crystal & symmetry & case & method & surface energy γ [J m-2] \\
\hline
(114) Pt6Al5La3 surface & P4/mmm, tetragonal & - & ML-r²SCAN & 1.21 \\
(11-2) Mn11ScB surface & C2/m, monoclinic & - & ML-r²SCAN & 1.80 \\
(101) SrAgLiSiS4 surface & I-4, tetragonal & - & ML-r²SCAN+rVV10 & 0.67 \\
Zr3Zn & Pm-3n & (321) surface & ML-r²SCAN & 1.80 \\